Surrogate-model predictions

{"compound": "Pnma MoGe2(001) on Pm-3m NbO(100)", "method": "estimated r²SCAN+rVV10", "work of separation [J/m2]": 3.71}
{"compound": "rhombohedral RbHoO2(10-14) on a ferroelectric orthorhombic HfO2(110) substrate", "method": "estimated r²SCAN+rVV10", "work of separation [J/m2]": 1.7}
{"compound": "trigonal Sb2Te(0001) on a hexagonal Na3As(0001) substrate", "method": "estimated r²SCAN+rVV10", "remark": "this method failed a lab check: work of separation", "work of separation [J/m2]": 0.44}
{"compound": "Pm-3m TaIr3(100) on I-42m Cu2HgSiTe4(001)", "method": "estimated r²SCAN+rVV10", "remark": "this method failed a lab check: work of separation", "work of separation [J/m2]": 2.95}
{"compound": "orthorhombic YF3(010) on a pyrochlore-type La2Zr2O7(110) substrate", "method": "estimated r²SCAN+rVV10", "work of separation [J/m2]": 0.75}
{"compound": "Fd-3m LuIr2(110) on F-43m TiPtGe(110)", "method": "estimated r²SCAN+rVV10", "remark": "this method failed a lab check: work of separation", "work of separation [J/m2]": 4.06}
{"compound": "orthorhombic K2SO4(100) on a tetragonal LuPO4(110) substrate", "method": "estimated r²SCAN+rVV10", "work of separation [J/m2]": 0.62}
{"compound": "Im-3m W(100) on Fd-3m ScNi2(110)", "method": "estimated r²SCAN+rVV10", "work of separation [J/m2]": 5.1}